Estimates, from a fitted model

For each compound: ML-estimated band-gap energy [eV]; ML-estimated zero-frequency dielectric constant; ML-estimated Debye temperature [kelvin]; ML-estimated formation enthalpy [eV/atom]
Ga₅Sr₄CsTe₁₂ = 1.3 11.5 157 -1.04
Cs2SbO1.8Cl4.2 = 3.3 5.6 126 -1.66
dicesium selenide = 3.3 7.3 114 -1.32
Sb1.99Ni0.01S3 = 1.7 80 214 -0.28
ZnBa₂P₂ = 1.3 19.5 242 -1.05
Y₃Nd₀.₂Ce₀.₈S₆ = 1.6 17.6 313 -2.39
NaGeP = 1.3 12.7 353 -0.37
RbTbGeS4 = 3.1 10.5 215 -1.48
Zn₂K₂Si₂O₇ = 5.4 7.0 411 -2.58
Al₀.₅₉Ga₀.₄₁CuTe₂ (I4̄2d) = 1.6 10.6 229 -0.42
Zn₀.₇₉Cd₂.₂₁P₂ = 0.9 21.3 240 -0.25
DySCl = 3.5 11.2 227 -2.47
CuMnCe₂O₆ = 1.2 23.0 400 -2.80
AlCaIF = 1.8 11.6 228 -2.15
AlNa₃As₂ = 1.4 13.2 266 -0.63
Zn₂EuN₂ = 1.5 20.5 414 -0.67
LiRbTe = 3.0 8.1 184 -1.22
Cr₂MnSe₄ = 1.1 12.5 255 -0.76
Br₆HfTe₄ = 1.4 11.7 130 -0.80
GaAgZn₃O₅ = 2.7 9.6 366 -1.63
Cu₃Pr₂CsTe₅ = 0.9 16.6 180 -1.04
NiZn₂Ba₃O₆ = 2.9 14.8 320 -2.27
CuBi2S4O16 = 2.8 10.8 313 -1.46
La₂P₃N₆.₃C₀.₇ = 4.0 13.9 496 -1.13